Neural-network predictions for possibly hypothetical materials (not calculations)

When AlFe3Mn4 [P4/mmm, no. 123] is calculated with ML-r²SCAN, the formation energy from the elements is -0.03 eV/atom.

We ran an ML model of a learned potential on amorphous Al47Mg37Ta13As3 oxide and found that its dens. is 3.97 g/cc.